K4AgI6 (P3) | ML-r2SCAN+rVV10 | mean electron effective mass 3.7 m_e
Sn3(BO3)4 (R-3) | ML-DFT (r2SCAN) | formation energy -2.16 eV/atom
SbB15Se16 (Cm) | ML-hybrid DFT (HSE06) | estimated band gap 1.48 eV
ReTi on a-ZrO2 | ML-DFT (r2SCAN) (remark: a learned potential made the glass; this method failed a lab check) | effective work function 3.85 eV